Predictions of a model fitted to DFT for materials that may not exist

According to ML-HSE06, BiCu3O4 (P2_1/c, no. 14) has an estimated band gap of 2.14 eV.